# Properties predicted by machine learning for materials that may not exist (not simulated directly)

Calculations on the Si0.09375Ge0.90625/Al0.75Ga0.25As heterojunction on GaAs(001) with ML-HSE06 + spin-orbit coupling (remark: this method failed a lab check) yield a hole barrier from the first layer into the second of 1.01 eV.

Calculations on amorphous Y45Se23Zr21La11 oxide with ML-r2SCAN with HSE06's shift (remark: a learned potential made the glass; this method failed a lab check) yield an estimated Tauc gap of 4.58 eV.

Calculations on a ScPd contact on ZnS (001) with ML-r2SCAN with HSE06 band edges (remark: this method failed a lab check) yield an electron barrier of 0.84 eV.

With ML-DFT-r2SCAN, we obtain for amorphous Hf57Sr31Ta12 oxide (remark: a learned potential made the glass) a static dielectric constant of 16.3.

Calculations on an amorphous SiO2/HfO2 gate stack with TiO_x dipole layer with ML-DFT-r2SCAN (remark: a learned potential made the glass; this method failed a lab check; the HfO2 is largely crystalline) yield a threshold shift of -0.090 V.

Calculations on the (210) surface of MgPdAgIn (F-43m) with ML-DFT-r2SCAN yield a surface energy of 1.14 J/m2.

With ML-r2SCAN+rVV10, we obtain for SnHgK2Se4 (I-42m, tetragonal) (calculated at 300 K) an isotopically pure lattice thermal conductivity of 0.86 W/(m K).

Calculations on copper interstitial migration in HgCu2GeS4 (I-42m, tetragonal) (ion charge: 1, path: the easiest) with ML-HSE06 on a learned potential's paths yield a migration barrier of 0.26 eV.

With ML-r2SCAN with HSE06 band edges, we obtain for ErS on Si(001) (remark: this method failed a lab check; 4f levels left out) an electron barrier of 0.50 eV.

With ML-DFT-r2SCAN, we obtain for a Ta2Si contact on CdZnTe2 (001) an interface energy of 1.36 J/m².

Calculations on CeBaF6 (C2/m, monoclinic) with ML-r2SCAN+rVV10 yield a hole mass of 4.1 m_e.

Calculations on an YMg (110) (Pm-3m)/BeSiN2 (010) (Pna2_1) stack with ML-r2SCAN+rVV10 (remark: this method failed a lab check) yield a work of separation of 2.42 J/m².

Calculations on bilayer SiBi2I4 with ML-r2SCAN+rVV10 (remark: this method failed a lab check) yield a work of separation of 0.205 J/m².

Calculations on LaAsS3 (P2_1/c, monoclinic) with ML-r2SCANh yield a static dielectric constant of 13.8.

Calculations on melt-quenched amorphous (ZrO2)0.632(TiO2)0.316(Nb2O5)0.053 with ML-r2SCAN+rVV10 (remark: a learned potential made the glass) yield a density of 5.02 g/cm³.

With ML-r2SCAN+rVV10, we obtain for I4/mcm Ta2Ni(101) on P42/mnm RuO2(100) (remark: this method failed a lab check) a work of separation of 5.84 J/m².